# Approximate values from a learned model for materials that may not exist (not simulated directly)

With ML-r2SCAN+rVV10, we obtain for Ba2MgBi2 (space group Ibam) a rigidity modulus of 15.7 GPa.
With ML-r2SCAN+rVV10, we obtain for RbLiMnSe2 (space group No. 119) a rigidity modulus of 17.6 GPa.